Estimates, from a fitted model

For each compound: ML-estimated band gap [eV]; ML-estimated static dielectric constant ε_s
Li0.97Na0.03B9PbO15 | 4.77 10
Cu0.08Ni0.92Br2 | 2.44 5.7
K3NaSn3S8 | 2.70 10
K1.25Bi5.4375Sb1.8125Pb3.5Se15 | 0.51 120
CsK2InCl6 | 4.66 6.8
Cd2FeO(AsO4)2 | 3.02 10
Cd3S2MoO10 | 3.92 10
rhombohedral KHoO2 [R-3m] | 5.97 12
tetragonal Pr0.5Dy0.5ZnAsO [P4/nmm] | 1.76 24
Ho2PbSO7 | 4.40 18
Si0.1Al1.9ZnS4 | 3.76 10
Ce2Tl8Br18O53 | 3.35 10
Mn0.85Ni0.15Br2 | 3.85 6.5
Co0.05Ga0.95Sb | 0.70 17
LiCu3HfSe4 | 2.26 8
Ti2Ag4P2O11 | 3.00 17
Ti0.08Mn0.92Cl4 | 1.74 5.1
Dy0.3Bi0.7PO4 | 4.17 18
Ag2PtSe2O4 | 2.07 10
Zn0.9Fe0.1O | 3.26 9
MgHg3S2Cl4 | 2.72 12
Mg0.9Ba0.1Te0.55Se0.35S0.1 | 2.94 9
Ba3InP3 | 1.07 18
Ba4Nb2Fe4O15 | 2.00 24